Estimates for ideal, clean interfaces

trigonal Ag2F (10-10) covered by orthorhombic AuSn4 (010) by ML-r²SCAN+rVV10 -> interface separation energy 1.08 J/m²
I4/mcm Ta2Si(112) on P4/mmm NbIr(101) by ML-r²SCAN+rVV10 -> interface separation energy 4.69 J/m²
orthorhombic Bi2O2S (110) covered by rhombohedral SrUO4 (01-12) by ML-r²SCAN+rVV10 -> interface separation energy 0.54 J/m²
cubic DyH2 (111) covered by trigonal SiTe2 (0001) by ML-r²SCAN+rVV10 -> interface separation energy 1.58 J/m²
rhombohedral CuInO2 (11-20) covered by hexagonal Ti2AlC (0001) by ML-r²SCAN+rVV10 (remark: this method failed a lab check: work of separation) -> interface separation energy 4.13 J/m²
cubic CaF2 (111) covered by trigonal AlAsO4 (0001) by ML-r²SCAN+rVV10 -> interface separation energy 1.18 J/m²
cubic Ni (110) covered by cubic HfIr3 (100) by ML-r²SCAN+rVV10 -> interface separation energy 4.72 J/m²
CoAl(110) on Sn-ended CaSnO3(010) (orthorhombic perovskite structure) by ML-r²SCAN+rVV10 (remark: this method failed a lab check: a work of adhesion's change between two substrates) -> work of interfacial separation per unit area 2.14 J/m²
cubic CdS (110) covered by rhombohedral RbTmO2 (0001) by ML-r²SCAN+rVV10 -> interface separation energy 0.31 J/m²
cubic TbZn (110) covered by tetragonal Mo5Si3 (110) by ML-r²SCAN+rVV10 -> interface separation energy 3.26 J/m²
orthorhombic BaTiO3 (100) covered by tetragonal BaMoO4 (001) by ML-r²SCAN+rVV10 -> interface separation energy 1.18 J/m²
tetragonal PbTiO3 (100) covered by tetragonal KInTe2 (110) by ML-r²SCAN+rVV10 -> interface separation energy 0.53 J/m²
Ir(001) on C(111) (diamond structure) by ML-r²SCAN+rVV10 (remark: this method failed its lab check) -> work of interfacial separation per unit area 2.86 J/m²
La(001) on TiO2(101) (anatase structure) by ML-r²SCAN+rVV10 (remark: this method failed a lab check: a work of adhesion's change between two substrates) -> work of interfacial separation per unit area 2.08 J/m²
cubic InTe (100) covered by hexagonal Co (0001) by ML-r²SCAN+rVV10 -> interface separation energy 1.84 J/m²
I4/mmm In(001) on Pnma HfSi(110) by ML-r²SCAN+rVV10 -> interface separation energy 1.67 J/m²
tetragonal CuInTe2 (103) covered by hexagonal La (0001) by ML-r²SCAN+rVV10 (remark: this method failed a lab check: work of separation) -> interface separation energy 2.1 J/m²
monoclinic Ba2ZnO3 (001) covered by cubic YPt3 (100) by ML-r²SCAN+rVV10 (remark: this method failed a lab check: work of separation) -> interface separation energy 1.36 J/m²
tetragonal TaAs (001) covered by tetragonal Mo2B (001) by ML-r²SCAN+rVV10 -> interface separation energy 5.49 J/m²
tetragonal Nb3Si2 (110) covered by tetragonal In (101) by ML-r²SCAN+rVV10 -> interface separation energy 2.59 J/m²
monoclinic Lu2SiO5 (10-1) covered by orthorhombic RuSb2 (010) by ML-r²SCAN+rVV10 -> interface separation energy 0.63 J/m²
orthorhombic CaSnO3 (100) covered by cubic BP (110) by ML-r²SCAN+rVV10 -> interface separation energy 2.38 J/m²
rhombohedral NaTmS2 (10-14) covered by hexagonal Dy (10-10) by ML-r²SCAN+rVV10 (remark: this method failed a lab check: work of separation) -> interface separation energy 1.43 J/m²
monoclinic Cu2SiS3 (010) covered by cubic CdSe (100) by ML-r²SCAN+rVV10 -> interface separation energy 0.3 J/m²
P42/nmc ZrO2(100) on I-43d Sc4C3(110) by ML-r²SCAN+rVV10 -> interface separation energy 3.59 J/m²
I41md NbAs(001) on Fm-3m Ag(100) by ML-r²SCAN+rVV10 -> interface separation energy 2.72 J/m²
SiO2 (101) (P4_12_12) covered by cubic Yb (111) by ML-r²SCAN+rVV10 (remark: this method failed a lab check: work of separation) -> interface separation energy 2.94 J/m²
cubic LaCd (100) covered by cubic YIr2 (110) by ML-r²SCAN+rVV10 -> interface separation energy 3.83 J/m²
P6/mmm YCu5(0001) on P63/mmc Os(0001) by ML-r²SCAN+rVV10 -> interface separation energy 4.36 J/m²
P42/mmc PtS(001) on Cmcm CaSO4(010) by ML-r²SCAN+rVV10 -> interface separation energy 0.39 J/m²
rhombohedral NaHoS2 (10-14) covered by trigonal MgI2 (01-11) by ML-r²SCAN+rVV10 -> interface separation energy 0.43 J/m²
paratellurite-type TeO2 (101) with a NiAl (110) overlayer by ML-r²SCAN+rVV10 (remark: this method failed a lab check: a work of adhesion's change between two substrates) -> work of interfacial separation per unit area 0.88 J/m²